Machine-learning estimates, not calculations

Pm-3m HfRu(110) on F-43m GaN(100)
functional: surrogate r2SCAN+rVV10
remark: this method failed a lab check: work of separation
work of interfacial separation: 4.9 J m-2

hexagonal Ta2GaC(0001)/cubic Si(110)
functional: surrogate r2SCAN+rVV10
remark: this method failed a lab check: work of separation
work of interfacial separation: 4.2 J m-2

Fm-3m CoSi2(111) on Pm-3m TmIn3(110)
functional: surrogate r2SCAN+rVV10
work of interfacial separation: 2.2 J m-2

cubic BaO(100)/cubic MgS(100)
functional: surrogate r2SCAN+rVV10
work of interfacial separation: 0.4 J m-2

orthorhombic Pd2B(010)/perovskite Ti3AlC(100)
functional: surrogate r2SCAN+rVV10
work of interfacial separation: 3.2 J m-2

Pm-3m TiRu(110) on Pmmm KAuO2(011)
functional: surrogate r2SCAN+rVV10
remark: this method failed a lab check: work of separation
work of interfacial separation: 4.1 J m-2

Pnma SrNbO3(101) on Pm-3m ThTe(110)
functional: surrogate r2SCAN+rVV10
work of interfacial separation: 2 J m-2

tetragonal Sr3Ti2O7(001)/cubic Na2S(110)
functional: surrogate r2SCAN+rVV10
work of interfacial separation: 0.5 J m-2